ZrTaGa4 (Pmma) by ML-DFT (r2SCAN) → rms Fermi velocity 5.36 ×10⁵ m/s
La2CuIn (Pmmm) by ML-DFT (r2SCAN) → longitudinal sound speed 3.33 km/s
Ti11Pd4Zn9 (Cmmm), neutral zinc vacancy by ML-DFT (r2SCAN) → change of the net moment by a vacancy 0.022 μB
TiNb5Mo6 (Immm) by ML-DFT (r2SCAN) → lead of parallel spins over the best other order -1 meV per magnetic atom